At the ML-HSE06 + SOC level, the Al0.5Ga0.5As0.875Sb0.125/In0.375Al0.4375Ga0.1875P heterojunction grown on Ge(110) (remark: this method failed a lab check) shows a ΔEc (second layer relative to the first layer) of -0.09 eV.
At the ML-r²SCAN level, the (20-21) facet of titanium monoboride (P-6m2) shows a specific surface energy of 2.93 J/m^2.